Estimates, from a fitted model

Columns: ML-estimated enthalpy of formation ΔH_f [eV/atom]; ML-estimated melting temperature [K]; ML-estimated thermal conductivity κ [W/(m K)]; ML-estimated bulk modulus K [GPa]; ML-estimated Debye characteristic temperature [kelvins]
SrTl5 = -0.22, 750, 20, 33, 109
NdTmO3 = -3.85, 2465, 2.2, 160, 405
Al5V2 = -0.26, 1674, 10, 120, 673
Hf(SO4)2 = -2.14, 1112, 3.6, 90, 439
Li2BeCl4 = -1.96, 647, 1.6, 22, 290
PtC3 = 0.41, 1425, 32, 120, 358
Ag2ClF (I41/amd) = -0.83, 703, 0.79, 52, 159
La4O21Pr3SbSn4 = -2.98, 2101, 2.0, 150, 426
Na2TiC2O6 = -2.13, 1016, 2.8, 54, 443
IrAs = -0.33, 1616, 11, 200, 290
Pt4O = -0.05, 1512, 21, 240, 203
Mg3Fe2Br2O5 = -2.18, 1518, 5.6, 67, 374
Mn2Ru = -0.10, 1685, 18, 170, 420
VN2 = -0.56, 1782, 34, 290, 855
K2H2TeO5 = -1.51, 886, 1.4, 37, 313
SSi (Pm-3m) = -0.29, 1125, 21, 73, 452
chromium molybdate = -2.07, 1497, 3.4, 57, 380
Cl3Co = -0.87, 515, 1.9, 23, 228
PrO4 = -1.99, 1081, 2.6, 67, 322
Y9Ta3Si4 = -0.55, 1831, 1.9, 80, 285
TbHfV3O11 = -2.94, 1634, 3.2, 90, 376
Sc2S17 = -0.59, 560, 2.1, 13, 218
Ga2TiAl = -0.42, 1461, 47, 100, 503
Se0.88Te0.12 (P3121) = -0.01, 564, 1.2, 17, 160
molybdenum dinitride = -0.25, 1893, 56, 330, 745
LaAl2.75Ni2.25 = -0.59, 1523, 24, 100, 405
Tb4Tm2O9 = -3.87, 2518, 5.1, 150, 386
Ge0.74V0.1785P0.0315O2 = -2.01, 1254, 3.9, 72, 438
Na4I2O3 = -1.47, 907, 1.4, 27, 233
Ti2Al = -0.31, 1787, 13, 110, 492
HfV3 = -0.06, 1803, 13, 130, 250
Na10Fe4O9 = -1.60, 1200, 2.8, 53, 385